Task: estimate the ML-r2SCAN+D3 result for amorphous Ge37As63 (remark: a learned potential made the glass).
Answer: formation energy per atom 0.0 eV/atom

Q: What does ML-r2SCAN meta-GGA give for amorphous Si90Y10 oxynitride with 30% N (remark: a learned potential made the glass)?
A: The formation energy per atom is -2.3 eV/atom.

Task: estimate the ML-r2SCAN meta-GGA result for non-crystalline Y0.39Si0.34Al0.27O1.113N0.371 (remark: a learned potential made the glass).
Answer: formation energy per atom -2.8 eV/atom

Q: What does ML-r2SCAN meta-GGA give for non-crystalline Si0.66Mg0.28Ti0.06O1.147N0.382 (remark: a learned potential made the glass)?
A: The formation energy per atom is -2.4 eV/atom.

Q: What does ML-r2SCAN+D3 give for non-crystalline Ge7As46Te28Se19 (at.%) (remark: a learned potential made the glass)?
A: The formation energy per atom is 0.1 eV/atom.

Task: estimate the ML-r2SCAN meta-GGA result for non-crystalline (SiO2)0.718(Al2O3)0.282 (remark: a learned potential made the glass).
Answer: formation energy per atom -3.0 eV/atom

Task: estimate the ML-r2SCAN meta-GGA result for non-crystalline (Ga2O3)0.75(La2O3)0.25 (remark: a learned potential made the glass).
Answer: formation energy per atom -2.6 eV/atom

Task: estimate the ML-r2SCAN meta-GGA result for amorphous As61La39 oxide (remark: a learned potential made the glass).
Answer: formation energy per atom -2.6 eV/atom

Task: estimate the ML-r2SCAN+D3 result for non-crystalline Ge17As6Te42S35 (at.%) (remark: a learned potential made the glass).
Answer: formation energy per atom -0.1 eV/atom

Task: estimate the ML-r2SCAN meta-GGA result for amorphous Si44Ta41Al15 oxynitride with 17% N (remark: a learned potential made the glass).
Answer: formation energy per atom -2.6 eV/atom

Q: What does ML-r2SCAN meta-GGA give for amorphous Sb90Sc10 oxynitride with 9% N (remark: a learned potential made the glass)?
A: The formation energy per atom is -1.7 eV/atom.

Task: estimate the ML-r2SCAN meta-GGA result for amorphous Al79Si21 oxide (remark: a learned potential made the glass).
Answer: formation energy per atom -3.1 eV/atom

Q: What does ML-r2SCAN+D3 give for non-crystalline Te89Se11 (at.%) (remark: a learned potential made the glass)?
A: The formation energy per atom is 0.1 eV/atom.

Task: estimate the ML-r2SCAN+D3 result for amorphous Ge25Sb15Si12Se19Te29 (remark: a learned potential made the glass).
Answer: formation energy per atom 0.0 eV/atom

Task: estimate the ML-r2SCAN meta-GGA result for non-crystalline Si0.54Sc0.46O1.332N0.292 (remark: a learned potential made the glass).
Answer: formation energy per atom -2.9 eV/atom

Task: estimate the ML-r2SCAN+D3 result for amorphous Si12Ga9Te79 (remark: a learned potential made the glass).
Answer: formation energy per atom 0.0 eV/atom